{"compound": "Zn4Se3S", "space_group": "Pmn21", "method": "ML-DFT-HSE06", "estimated VBM–CBM gap [eV]": 2.70}
{"compound": "Td-WTe2/1L phosphorene contact", "method": "ML-r2SCAN+rVV10", "ideal work of separation (unrelaxed) [J m⁻²]": 0.30}
{"compound": "Sr3Sn3Te2As7", "space_group": "Cm", "method": "ML-r2SCAN+rVV10", "estimated VBM–CBM gap [eV]": 0.00}
{"compound": "SnNi4Al5", "space_group": "R3m", "method": "ML-DFT-r2SCAN", "B_0 [GPa]": 134}